# Values estimated by a neural network for known or invented materials (not first-principles results)

Task: estimate the ML-r2SCAN meta-GGA result for RuSn2 (No. 140).
Answer: elastic constant (C13) 82 GPa

Q: What does ML-r2SCAN meta-GGA give for YCuGa6 (P4/mmm)?
A: The elastic constant (C13) is 66 GPa.

Task: estimate the ML-r2SCAN meta-GGA result for Sc2Mg3Zn (R-3m).
Answer: elastic constant (C13) 27 GPa

Task: estimate the ML-r2SCAN meta-GGA result for Y5IrMg4 (No. 123).
Answer: elastic constant (C13) 45 GPa

Q: What does ML-r2SCAN+rVV10 give for Sr2LaZn2As4 (C2/m)?
A: The elastic constant (C13) is 34 GPa.

Task: estimate the ML-r2SCAN+rVV10 result for C6H14ClGdP10O7 (No. 2).
Answer: elastic constant (C13) 13 GPa

Task: estimate the ML-r2SCAN+rVV10 result for Sr3Sb2Te2S4 (R-3m).
Answer: elastic constant (C13) 22 GPa

Q: What does ML-r2SCAN+rVV10 give for LiZn2InSe4 (No. 121)?
A: The elastic constant (C13) is 42 GPa.

Q: What does ML-r2SCAN+rVV10 give for NaLuTe2 (No. 166)?
A: The elastic constant (C13) is 19 GPa.

Q: What does ML-r2SCAN meta-GGA give for Sc3Zn5Ga4Cu6 (No. 139)?
A: The elastic constant (C13) is 85 GPa.

Q: What does ML-r2SCAN meta-GGA give for NdBi3Se6 (No. 11)?
A: The elastic constant (C13) is 31 GPa.

Q: What does ML-r2SCAN meta-GGA give for Y3RhIr2Ag2Pt (No. 38)?
A: The elastic constant (C13) is 110 GPa.